Estimated by a model fitted to DFT

When N on O's site next to Zn on Zr's site in monoclinic ZrO2 (P21/c) is calculated with surrogate HSE06 (remark: shallow levels aren't counted), the charge-state transition level (+3/+2) referenced to the VBM is 1.36 eV.